The ML-estimated volume per atom exhibited by B2U3Te2O14 is 15.5 Å³.